Learned estimates of DFT results for known or invented materials:

According to ML-HSE06 hybrid DFT, In3CrO6 (R-3) has an electronic permittivity of 4.22.
According to ML-r²SCAN+rVV10, chalcopyrite CuInTe$_{2}$ (001) covered by β-NaN$_{3}$ (01$\bar{1}$2) (remark: this method failed a lab check) has a work of separation of 0.15 J/m².
At the ML-r²SCAN+rVV10 with HSE06 band edges level, Ni(001) on LaOBr(001) (matlockite structure) shows an electron barrier of 1.42 eV.
According to ML-r2SCAN meta-GGA, CoZn12 (I4/mmm) has a plasma frequency of 4.80 eV.
According to ML-HSE06 hybrid DFT, Li at the Cd position in CdSnF$_{6}$ (R$\bar{3}$) (remark: further charges may be stable) has a transition level above valence band (0/-1) of 1.09 eV.
At the ML-r²SCAN+rVV10 level, Pd (111)/MgCO$_{3}$ (10$\bar{1}$4) (calcite structure) (remark: this method failed a lab check) shows a work of separation of 0.63 J/m².
According to ML-r²SCAN with HSE06 band edges, PdSn4 on AlN(000-1) (remark: this method failed a lab check) has an electron barrier of 2.96 eV.
According to ML-r²SCAN+rVV10, the (101) surface of CuMgSnSiTe4 (I-4) has a surface energy of 0.34 J/m².
At the ML-HSE06 hybrid DFT level, the (110) surface of Li2TlGaSe4 (I-4) (from the bulk band edges) shows an ionization energy of 6.45 eV.
At the ML-r2SCAN meta-GGA level, AuIr on amorphous SiO2 (remark: a learned potential made the glass; this method failed a lab check) shows an effective work function of 4.77 eV.
At the ML model of a dielectric-dependent hybrid with spin–orbit coupling level, the β-AlGaO$_{3}$/β-Al$_{0.5}$In$_{0.25}$Ga$_{1.25}$O$_{3}$ interface on β-In$_{0.25}$Ga$_{1.75}$O$_{3}$(010) (remark: this method failed a lab check) shows an electron barrier from the first layer into the second of -0.78 eV.
According to ML-r²SCAN with HSE06 band edges, TiAl2 on InAlAs2(110) (remark: this method failed a lab check) has an electron barrier of 0.35 eV.